Task: estimate the ML-r²SCAN+rVV10 result for the BeO(10-10)/GaAs(111)A interface, fit 3 (remark: this method failed a lab check).
Answer: work of separation 0.6 J/m²

Task: estimate the ML-r2SCAN result for the (110) surface plane of O6Si2Th (space group C2/c, monoclinic) (from the bulk band edges).
Answer: ionization potential 7.3 eV

Task: estimate the ML-r²SCAN+rVV10 result for amorphous Si-H-C-N (30 at.% H, 16 at.% C and 14 at.% N, balance Si, ρ = 2.465 g/cm³) (remark: a learned potential made the glass).
Answer: Young's modulus 157 GPa

Q: What does ML-HSE06 give for TeS2 (space group C2/m)?
A: The predicted band gap is 1.8 eV.

Q: What does ML-DD-RSH-CAM give for the aluminum self-interstitial (Al_{i}) in CuAlO2 (copper aluminum oxide) (space group I-42d, tetragonal) (remark: further charges may be stable)?
A: The transition level above valence band (+1/0) is 3.3 eV.

Task: estimate the ML-r²SCAN+rVV10 result for a Zn(0001) contact to 1L-WSSe (Se side down).
Answer: unrelaxed work of separation 0.4 J/m²

Task: estimate the ML model of a dielectric-dependent hybrid + SOC result for K0.5Ag0.5NbO3/KTa0.5Sb0.5O3 on KNbO3(001) (remark: this method failed a lab check).
Answer: electron barrier from the first layer into the second 1.5 eV

Task: estimate the ML-r²SCAN+rVV10 result for P-4m2 Ga2AsP(100) [zincblende (110)] on R-3m NaInS2(10-14) (remark: this method failed a lab check).
Answer: work of separation 0.7 J/m²

Q: What does ML-PBEsol give for Ca3Fe4Lu2N10Si (space group Amm2, orthorhombic)?
A: The bulk modulus is 152 GPa.

Task: estimate the ML-r²SCAN+rVV10 with HSE06 band edges result for Rh(001) on Hf-ended SrHfO3(101) (orthorhombic perovskite structure).
Answer: electron barrier 3.0 eV

Q: What does ML-r²SCAN+rVV10 give for the (130) surface plane of palladium germanide (Pd3Ge2) (space group Cmcm, orthorhombic)?
A: The surface energy is 1.4 J/m2.

Task: estimate the ML-r²SCAN+rVV10 with HSE06 band edges result for hexagonal MoS2(0001)/Ca3V2O8(100).
Answer: valence offset (film less substrate) 2.1 eV